Surrogate-model predictions

[surrogate r²SCAN] CdTe (F-43m), Ge migration by the interstitial mechanism, zinc-blende, charge +2: migration barrier = 0.79 eV
[ML-HSE] theta-Al2O3, interstitial chromium paired with interstitial lithium (Cr_i–Li_i) (remark: shallow levels aren't counted): transition level above valence band (+2/+1) = 4.12 eV
[surrogate HSE] α-quartz SiO2, arsenic-for-oxygen substitution paired with a gallium-for-silicon substitution (As_O–Ga_Si): binding energy (positive if they attract) (As_O(+3) + Ga_Si(+1) → As_O–Ga_Si(+4)) = 5.39 eV
[surrogate HSE] monoclinic HfO2, diffusion of interstitial rhenium, net charge +4: migration barrier = 2.82 eV
[ML-HSE] zincite (ZnO), nitrogen-for-oxygen substitution paired with interstitial carbon (N_O–C_i) (remark: shallow levels aren't counted): transition level below conduction band (+2/+1) = 2.19 eV
[surrogate HSE] c-Si, interstitial lithium paired with interstitial manganese (Li_i–Mn_i): binding energy (positive if they attract) (Li_i(+1) + Mn_i(0) + e⁻ → Li_i–Mn_i(0)) = 0.49 eV
[ML-estimated HSE] c-In2O3, silicon-for-oxygen substitution paired with a native oxygen interstitial (Si_O–O_i) (remark: shallow levels aren't counted): transition level above valence band (+4/+2) = 1.66 eV
[estimated HSE] zinc-blende InP (F-43m), boron-for-indium substitution paired with an yttrium-for-indium substitution (B_In–Y_In): binding energy (positive if they attract) (Fermi level at mid-gap) = 0.12 eV
[ML-predicted r²SCAN] TiSi2 (Fddd), Y migration by the vacancy mechanism, C54, on Ti's site, paired with a vacancy of Ti: migration barrier = 3.81 eV
[ML-estimated HSE] C (Fd-3m), gold substitutional paired with interstitial oxygen (Au_C–O_i) (remark: shallow levels aren't counted): transition level above valence band (+1/0) = 0.89 eV
[surrogate r²SCAN] 4H-SiC, diffusion of interstitial manganese, singly positive: migration barrier = 3.27 eV
[surrogate HSE] rutile GeO2, diffusion of interstitial antimony, singly negative: migration barrier = 0.84 eV
[ML-estimated HSE] c-BN, strontium-for-boron substitution paired with interstitial sodium (Sr_B–Na_i) (remark: shallow levels aren't counted): transition level above valence band (+1/0) = 1.08 eV
[estimated HSE] monoclinic ZrO2, magnesium-for-zirconium substitution paired with an yttrium-for-zirconium substitution (Mg_Zr–Y_Zr): binding energy (positive if they attract) (between neutral defects) = 0.94 eV
[ML-estimated HSE] wurtzite AlN, diffusion of interstitial phosphorus, net charge +5: migration barrier = 3.18 eV
[ML-HSE] alpha-BeO, lanthanum-for-beryllium substitution paired with a silicon-for-oxygen substitution (La_Be–Si_O) (remark: shallow levels aren't counted): transition level above valence band (-1/-2) = 9.21 eV
[ML-HSE] cubic Sc2O3 (Ia-3), arsenic-for-oxygen substitution paired with interstitial iron (As_O–Fe_i) (remark: shallow levels aren't counted): transition level above valence band (+1/0) = 3.14 eV
[estimated HSE] tungstenite (WS2) (P63/mmc), germanium-for-tungsten substitution paired with a germanium-for-tungsten substitution (Ge_W–Ge_W) (remark: shallow levels aren't counted): transition level above valence band (-1/-2) = 0.54 eV
[estimated HSE] MgO (Fm-3m), S on O's site next to interstitial H: binding energy (positive if they attract) (Fermi level at the conduction band's bottom) = 0.26 eV
[ML-predicted HSE] wurtzite GaN (P63mc), magnesium-for-gallium substitution paired with a molybdenum-for-gallium substitution (Mg_Ga–Mo_Ga) (remark: shallow levels aren't counted): transition level above valence band (0/-1) = 2.97 eV
[surrogate HSE] 2H-MoS2 (P63/mmc), Al on Mo's site next to Be on Mo's site: binding energy (positive if they attract) (Al_Mo(-1) + Be_Mo(-2) → Al_Mo–Be_Mo(-3)) = -0.04 eV
[ML-estimated HSE] diamond-cubic Ge, diffusion of germanium-site molybdenum via germanium vacancies, doubly negative: migration barrier = 1.56 eV
[surrogate r²SCAN] rutile TiO2, diffusion of interstitial manganese, triply positive: migration barrier = 1.04 eV
[ML-estimated HSE] zinc-blende AlAs, carbon-for-aluminum substitution paired with interstitial copper (C_Al–Cu_i) (remark: shallow levels aren't counted): transition level above valence band (+2/0) = 0.96 eV